YMg2CSb (P4/mmm) / ML-r²SCAN / best-axis ρλ: 66.2 ×10⁻¹⁶ Ω m²